Approximate values: calculated results with some random noise added.

For the indium impurity occupying silicon site 2 in plane 2, surrounded by 4 Si, at an amorphous Ti$_{0.50}$Si$_{0.50}$ contact on silicon (wide sample 4), approximate HSE06 with spin–orbit coupling gives the shift in the Schottky barrier for electrons as 0.20 eV.
Based on approximate HSE06 hybrid DFT, the binding energy (energy cost of separating the pair) for Zr$_\text{Hf}^{0}$ + H$_\text{i}^{1-}$ → (Zr$_\text{Hf}$–H$_\text{i}$)$^{1-}$ for Zr$_\text{Hf}$-H$_\text{i}$ in baddeleyite-type HfO$_2$ is estimated at about -0.4 eV.
Entry for N$_\text{O}$-Si$_\text{Al}$ in rhombohedral AlLaO$_3$ (remark: N_O–Si_Al(+5) may not be converged): approximate HSE06 hybrid DFT trap depth E$_c$ − E$_t$ (5+/4+) = 4.7 eV.
The entry for Si$_{0.5}$Ge$_{0.5}$ contacted by amorphous Ti$_{0.50}$(Si,Ge)0.50 with gallium substituted for germanium at site 15 of the film (adjacent to 6 Ti, 1 Ge and 1 Si, wide sample 3) records the approximate r2SCAN (VASP, relaxed, k points: 3) segregation energy E$_{seg}$ from the bulk as about -0.12 eV.
Here the activation energy for diffusion for Cu migration by the vacancy mechanism in Ta (Im-3m, bcc, on Ta's site, paired with a vacancy of Ta) is given by approximate r2SCAN meta-GGA as about 4.12 eV.
The approximate r2SCAN+rVV10 with HSE06 band edges data give the conduction band offset E$_c$(KLaO$_2$) − E$_c$(AgGaTe$_2$) for R-3m KLaO2(10-14) on I-42d AgGaTe2(110) as 1.51 eV.
For R-3m UO$_2$F$_2$(0001) with a Fd-3m Ge(111) overlayer, the approximate r2SCAN+rVV10 with HSE06 band edges valence band offset E$_v$(Ge) − E$_v$(UO$_2$F$_2$) is about 3.6 eV.
With the approximate r2SCAN (Ansatz, on a learned potential's structure, mesh ang: 32) functional, the segregation energy normalized by the number of defects for a Σ9(114) GB in molybdenum containing a monovacancy at the small-volume site works out to about -3.10 eV.
When the S–vacancy pair moving on the O sublattice in HfO$_2$ (P2$_1$/c, monoclinic, neutral) is treated with approximate HSE06 hybrid DFT, the ΔE$_m$ for migration in the (1 0 0) plane is about 2.92 eV.
Approximate HSE06 hybrid DFT | C on S's site next to O on S's site in 2H-WS2 (P63/mmc) (remark: C_S–O_S(0) has its parts in two layers) | binding energy (energy cost of separating the pair) for neutral defects | about -0.5 eV
Our approximate r2SCAN (Ansatz, on a learned potential's structure, grain ang: 15, mesh ang: 48, relaxed ang: 10) estimate of the segregation energy normalized by the number of defects for a Σ11(332) grain boundary in Mo with a vacancy at its most open atomic site is -3.15 eV.
